1. CsLiPaS3 in Cmcm, at 300 K: ML-DFT-r2SCAN phonon thermal conductivity of the isotopically pure crystal 2.3 W/m·K
2. Cr2GaCu2SiBiS9 in No. 11, temperature: 300: ML-DFT-r2SCAN direction-averaged phonon thermal conductivity of the isotopically pure crystal at 300 K from the Boltzmann transport equation with r2SCAN 2.4 W/m·K
3. Sc2Sr2B4O11 in No. 58, for T = 300 K: ML-DFT-r2SCAN phonon thermal conductivity of the isotopically pure crystal 2.8 W/m·K
4. Ga2Li2Se3S in No. 7, for T = 300 K: ML-DFT-r2SCAN phonon thermal conductivity of the isotopically pure crystal 8 W/m·K